Machine-learning estimates for materials that may not exist:

Te₂O₅ (001) [P2₁]/Ca₂SiO₄ (110) [Pnma] stack
functional: ML-r2SCAN+rVV10 with HSE06 band edges
valence offset (film less substrate): -0.61 eV

RbWO₂(AsO₄) in Cm
functional: ML-r²SCAN
electronic permittivity by r2SCAN: 3.31